Approximate values from a learned model (not first-principles results).

crystal  symmetry  case  functional  VBM depth below vacuum [eV]
(13-3) alpha-bismuth stannate surface  #9  from the bulk band edges  ML-HSE06  7.22